Predictions of a model fitted to DFT for known or invented materials (not first-principles results).

TiC on CdZnTe2(001) | ML-r²SCAN | specific interfacial energy: 0.86 J/m²
AlAs(110) with a WN overlayer | ML-r²SCAN | specific interfacial energy: -1.11 J/m²